Surrogate-model predictions

We ran ML-DFT-r2SCAN on Al<sub>3</sub>Au<sub>4</sub>Cu<sub>2</sub>Ga<sub>6</sub>Mg<sub>3</sub> in P-62m and found that its reflectivity for light of wavelength 650 nm is 69 %. We ran ML-DFT-r2SCAN on Ti6TlSn in Pm-3 and found that its reflectivity for light of wavelength 650 nm is 58 %.